Neural-network predictions for materials that may not exist (not calculations)

formula & theory & interface energy [J/m²] \\
\hline
GaN (10$\bar{1}$0) contacted by Gd & ML-r2SCAN & -2.48 \\
InGaP$_2$ (001) contacted by LaPt$_5$ & ML-r2SCAN & 0.09 \\
InGaAs$_2$ (001) contacted by Ho & ML-r2SCAN & -3.59 \\
InAlP$_2$ (001) contacted by TiCr$_2$ & ML-r2SCAN & -0.07 \\
Si (111) contacted by Sc$_5$Si$_3$, with Ga segregated at the interface & ML-r2SCAN & 0.55 \\
AlGaN$_2$ (000$\bar{1}$) contacted by ScNiGa$_2$ & ML-r2SCAN & 0.35 \\
c-BN (110) contacted by Er$_3$Si$_5$ & ML-r2SCAN & 2.72 \\
BP (110) contacted by Rh$_2$Si & ML-r2SCAN & 1.55 \\
Ag3Sn on AlGaAs2(110) & ML-r2SCAN & 0.75 \\
Ta5Si3 on In2AsP(001) & ML-r2SCAN & 0.97 \\
SiGe (110) contacted by NbNi$_3$ & ML-r2SCAN & 0.36 \\
AlGaSb$_2$ (001) contacted by VIr & ML-r2SCAN & 0.89 \\
YTe on AlGaSb2(110) & ML-r2SCAN & -0.06 \\
Ho on ZnTe(110) & ML-r2SCAN & -2.17 \\
Ho on AlGaAs2(001) & ML-r2SCAN & -3.04 \\
TaB2 on O-terminated diamond(111) & ML-r2SCAN & -5.10 \\
GaN (10$\bar{1}$0) contacted by Pt$_3$In & ML-r2SCAN & 1.25 \\
YSi on BeTe(110) & ML-r2SCAN & -0.52 \\
Si (111) contacted by ScRu & ML-r2SCAN & -0.72 \\
AlGaN$_2$ (10$\bar{1}$0) contacted by BePd & ML-r2SCAN & 1.06 \\
Ta2B on InP(110) & ML-r2SCAN & 1.05 \\
InAlP$_2$ (001) contacted by Ti$_2$Pd & ML-r2SCAN & -0.27 \\
3C-SiC (100) contacted by Rh & ML-r2SCAN & 0.53 \\
Ge (100) contacted by TaB$_2$ & ML-r2SCAN & 1.43 \\